ML-r²SCAN+D3 gives amorphous Sb40Si26Te27Se7 (remark: a learned potential made the glass) an estimated gap without tail states of 1.08 eV.
ML-r²SCAN with HSE06 band edges gives a Sb substitutional on Ge (Sb_Ge) in SrCu2GeS4 in No. 154 (at the defect's most favorable μ limit) (remark: further charges may be stable) a formation energy with Fermi level in mid gap of 1.39 eV.
ML-r²SCAN+rVV10 with HSE06 band edges predicts that P63/mmc Pt2Si3(10-10) on Fm-3m CaTe(100) (remark: this method failed a lab check) has an electron barrier of 1.04 eV.
ML-r²SCAN+rVV10 gives a (211)-oriented Sc3Cr2GeB6 surface in No. 225 a work function of 3.88 eV.